Formula; Theory; Remark; Unrelaxed Wad [J m⁻²]
crystalline HfTiN₂ in contact with a-ZrO₂; ML-r2SCAN; a learned potential made the glass; 2.58
crystalline CdN in contact with a-Al₂O₃; ML-r2SCAN; a learned potential made the glass; 1.27
crystalline Hf₃MoN₄ in contact with a-SiO₂; ML-r2SCAN; a learned potential made the glass; 0.62
CoCr in contact with a-Al₂O₃; ML-r2SCAN; a learned potential made the glass; 1.97
largely disordered AlZr in contact with a-ZrO₂; ML-r2SCAN; a learned potential made the glass; 3.45
Sn₃Re in contact with a-HfO₂; ML-r2SCAN; a learned potential made the glass; 0.41
Co₃Pb in contact with a-HfO₂; ML-r2SCAN; a learned potential made the glass; 0.26
Zr₃Hf in contact with a-ZrO₂, interfacial oxygen 7 nm⁻²; ML-r2SCAN; a learned potential made the glass; 3.26
largely disordered Cd in contact with a-ZrO₂, interfacial oxygen 4.5 nm⁻²; ML-r2SCAN; a learned potential made the glass; 3.12
W₃Nb in contact with a-ZrO₂; ML-r2SCAN; a learned potential made the glass; 3.28
SbNb on amorphous Al2O3; ML-r2SCAN; a learned potential made the glass; 0.27
largely disordered GaTi in contact with a-HfSiO₄; ML-r2SCAN; a learned potential made the glass; 1.91
AlTa on amorphous Al2O3 with 7 O/nm² between them; ML-r2SCAN; a learned potential made the glass; 2.21
CuTi in contact with a-HfSiO₄; ML-r2SCAN; a learned potential made the glass; 2.28
Bi3Hf on amorphous HfO2; ML-r2SCAN; a learned potential made the glass; 1.04
crystalline NbVN₂ in contact with a-HfO₂; ML-r2SCAN; a learned potential made the glass; 2.01
largely disordered Cu₃Ba in contact with a-Al₂O₃, interfacial oxygen 7 nm⁻²; ML-r2SCAN; a learned potential made the glass; 2.32
Mg₃Zr in contact with a-HfO₂; ML-r2SCAN; a learned potential made the glass; 1.94
MgW on amorphous HfO2; ML-r2SCAN; a learned potential made the glass; 2.02
HfMg on amorphous Al2O3; ML-r2SCAN; a learned potential made the glass; 1.99
crystalline Hf3Ta on amorphous ZrO2; ML-r2SCAN; a learned potential made the glass; 4.60
Sc₃Au in contact with a-SiO₂; ML-r2SCAN; a learned potential made the glass; 3.26
Ba₃Zr in contact with a-ZrO₂, interfacial oxygen 7 nm⁻²; ML-r2SCAN; a learned potential made the glass; 3.20
Sr₃Nb in contact with a-HfO₂; ML-r2SCAN; a learned potential made the glass; 2.69
SiV in contact with a-ZrO₂; ML-r2SCAN; a learned potential made the glass; 1.73
crystalline MgWC2 on amorphous HfO2; ML-r2SCAN; a learned potential made the glass; 2.11
CoOs on amorphous Al2O3; ML-r2SCAN; a learned potential made the glass; 1.73
ScTi in contact with a-ZrO₂, interfacial oxygen 7 nm⁻²; ML-r2SCAN; a learned potential made the glass; 3.97
largely disordered La₃Pt in contact with a-HfO₂, interfacial oxygen 4.5 nm⁻²; ML-r2SCAN; a learned potential made the glass; 3.81
Co₃Mo in contact with a-HfO₂, interfacial oxygen 4.5 nm⁻²; ML-r2SCAN; a learned potential made the glass; 2.77
Al₃Co in contact with a-Al₂O₃; ML-r2SCAN; a learned potential made the glass; 1.41
Pd₃Hf in contact with a-Al₂O₃, interfacial oxygen 4.5 nm⁻²; ML-r2SCAN; a learned potential made the glass; 3.17